Values estimated by a neural network for real and hypothetical materials (not first-principles results):

| compound | method | remark | result |
|---|---|---|---|
| MoTe$_2$(0001) [P6$_3$/mmc]/PbSb$_2$O$_6$(11$\bar{2}$0) [P$\bar{3}$1m] heterostructure | ML-r2SCAN+rVV10 with HSE06 band edges | - | valence band discontinuity ΔE$_v$ (positive if higher in MoTe$_2$) 2.01 eV |
| SiC$_2$N$_4$(110) [Pn$\bar{3}$m]/TiS$_3$(001) [P2$_1$/m] heterostructure | ML-r2SCAN+rVV10 with HSE06 band edges | - | valence band discontinuity ΔE$_v$ (positive if higher in SiC$_2$N$_4$) -1.83 eV |
| F-43m GaAs(110) on Cmcm DyCl3(021) | ML-r2SCAN+rVV10 with HSE06 band edges | 4f levels left out | valence band discontinuity ΔE$_v$ (positive if higher in GaAs) 3.28 eV |
| Bi$_2$Ti$_4$O$_{11}$(201) [C2/c]/In$_6$S$_7$(101) [P2$_1$/m] heterostructure | ML-r2SCAN+rVV10 with HSE06 band edges | - | valence band discontinuity ΔE$_v$ (positive if higher in Bi$_2$Ti$_4$O$_{11}$) -2.62 eV |
| Pnma BaI2(101) on C2/c LaNbO4(110) | ML-r2SCAN+rVV10 with HSE06 band edges | - | valence band discontinuity ΔE$_v$ (positive if higher in BaI$_2$) 0.75 eV |
| MoO$_3$(100) [Pnma]/SrSe(100) [Fm$\bar{3}$m] heterostructure | ML-r2SCAN+rVV10 with HSE06 band edges | - | valence band discontinuity ΔE$_v$ (positive if higher in MoO$_3$) -2.63 eV |
| BaTiO$_3$(010) [Amm2]/GaN(0001)B [P6$_3$mc] heterostructure, fit 2 | ML-r2SCAN+rVV10 with HSE06 band edges | - | valence band discontinuity ΔE$_v$ (positive if higher in BaTiO$_3$) -1.49 eV |
| TeO$_2$(100) [P4$_1$2$_1$2]/ZnO(10$\bar{1}$0) [P6$_3$mc] heterostructure | ML-r2SCAN+rVV10 with HSE06 band edges | - | valence band discontinuity ΔE$_v$ (positive if higher in TeO$_2$) -0.08 eV |
| MgCl$_2$(0001) [P$\bar{3}$m1]/RuSb$_2$(010) [Pnnm] heterostructure | ML-r2SCAN+rVV10 with HSE06 band edges | - | valence band discontinuity ΔE$_v$ (positive if higher in MgCl$_2$) -3.78 eV |
| Li$_2$Se(110) [Fm$\bar{3}$m]/Y$_3$TaO$_7$(110) [C222$_1$] heterostructure, fit 2 | ML-r2SCAN+rVV10 with HSE06 band edges | - | valence band discontinuity ΔE$_v$ (positive if higher in Li$_2$Se) 1.72 eV |
| SnS$_2$(0001) [P$\bar{3}$m1]/4H SiC(0001)B heterostructure, fit 3 | ML-r2SCAN+rVV10 with HSE06 band edges | - | valence band discontinuity ΔE$_v$ (positive if higher in SnS$_2$) -0.61 eV |
| P63mc ZnS(10-10) [4H polytype] on P-1 HfZrO4(001) [baddeleyite (001)] | ML-r2SCAN+rVV10 with HSE06 band edges | - | valence band discontinuity ΔE$_v$ (positive if higher in ZnS) 1.87 eV |